At the ML-r2SCAN shifted to the HSE06 gap level, CdAlSbTe (R3m) shows a Δn(λ → ∞) of 0.042. At the ML-DFT (r2SCAN) level, RuZnAl2 (Fm-3m) shows a σ_abs/V for a small spherical nanoparticle in water at λ = 700–1350 nm of 7.06 μm²/μm³. According to ML-DFT (r2SCAN), the (101) surface plane of ordered BaZn0.5Hg0.5CuO3 (P4/mmm) (from the bulk band edges) has an electron affinity of 3.26 eV. According to ML-r2SCAN+rVV10 shifted to the HSE06 gap, C6H12N4S (P2_1) has a Δn(λ → ∞) of 0.227. At the ML-DFT (r2SCAN) level, Nb6AlNi (I4/mmm) shows a mean atomic volume of 17.0 A^3/atom. At the ML-DFT (r2SCAN) level, Al3Ir2ZnIn3 (P-6m2) shows a percentage of solar radiation absorbed by an opaque slab of 35.3 %. At the ML-DFT (r2SCAN) level, Pd5Be4Zn (P4/mmm) shows a cohesive energy Ec of 4.28 eV atom⁻¹. According to ML-r2SCAN+rVV10 with HSE06 band edges, I4/mmm Bi2O2Se(101) on P3121 GeO2(10-10) has a CBM of Bi2O2Se relative to GeO2 of -1.80 eV. According to ML-r2SCAN+rVV10, PdSi (011)/SrO (100) has an interface dipole of 3.30 eV. According to ML-DFT (r2SCAN), a neutral vacancy on the sulfur sublattice in Mg3ScS4 (I4/mmm) (S-rich) has a formation energy without structural relaxation of 4.60 eV. According to ML-r2SCAN+rVV10, a film of Sb (0001) on CuAl2-structured Ni2B (101) (remark: this method failed a lab check) has a contact angle θ of 0 °. At the ML-DFT (r2SCAN) level, SiGeSbIr8 (P3m1) shows an imaginary part of the dielectric constant due to interband transitions at 1 eV of 27.4. At the ML-r2SCAN+rVV10 level, Hg2CrF6 (Cmmm) shows a visible light transmittance of a 10 nm film of 97 %. At the ML-r2SCAN+rVV10 level, CaInBr3Cl2 (P2_1) shows a cohesive energy Ec of 3.42 eV atom⁻¹. According to ML-r2SCAN+rVV10 and r2SCAN, Li6MgTe4 (P31c) has a frequency ω of the strongest infrared-active mode of 243 cm^-1. According to ML-DFT (r2SCAN), CaBeO2 (I-42d) has a maximum TSM electromechanical coupling k² of 26.2 %. At the ML-DFT (r2SCAN) level, Mn3Cu2Pd17 (P-6m2) shows a predicted band gap including spin-orbit coupling of 0.00 eV. According to ML-DFT (r2SCAN), Pd2AuSn2 (Cmc2_1) has an imaginary part of the dielectric constant due to interband transitions at 0.5 eV of 86. At the ML-DFT (r2SCAN) level, RbNa(OH)2 (I4/m) shows a valence-band density-of-states effective mass of 13.1 m_e. At the ML-DFT (r2SCAN) level, AgTeRhCu (Amm2) shows an imaginary part of the dielectric constant due to interband transitions at 2 eV of 16.1. According to ML-r2SCAN+rVV10, Y8Ge3Te4Se (R-3m) has an imaginary part of the dielectric constant due to interband transitions at 1 eV of 1.75. According to ML-r2SCAN+U shifted to the HSE06 gap, CaV3Se7 (C222_1) has a Δn(λ → ∞) of 0.68. According to ML-hybrid DFT (HSE06), Ba5AuSb3 (P6_3/mcm) has a birefringence magnitude of 0.139. According to ML-DFT (r2SCAN), Y6Ni5Sn5Pt4 (Immm) has a second-order elastic constant C13 of 83 GPa. According to ML-DD-RSH-CAM, an antimony-on-germanium substitution in ordered Sn0.5Ge0.5As0.75P0.25 (C2) (remark: further charges may be stable) has a (+/0) charge transition level below the CBM of 0.01 eV. At the ML-DFT (r2SCAN) level, Ta4Ga7SiGe7P (Fm-3m) shows an imaginary part of the dielectric constant due to interband transitions at 2 eV of 29.3. At the ML-hybrid DFT (HSE06) level, TiNi2WF12 (R-3) shows a sub-gap reflectivity R of 0.0484. According to ML-DFT (r2SCAN), EuRh6In6 (P4/nmm) has a LSPR quality factor −ε′/ε″ (λ = 633 nm) of 0.17. According to ML-r2SCAN shifted to the HSE06 gap, CsK(OH)2 (I4/m) has a birefringence at 589 nm of 0.0081. At the ML-r2SCAN+rVV10 level, NaAlF4 (010)/SrTe (100) shows a smallest cross-interface atomic separation of 2.70 Å. According to ML-DFT (r2SCAN), Hf2GaSe (R-3m) has an imaginary part of the dielectric constant due to interband transitions at 1.5 eV of 15.6. According to ML-r2SCAN+rVV10 shifted to the HSE06 gap, KYTe2 (Ibam) has a refractive index for 589 nm light polarised parallel to the c-axis of 2.61.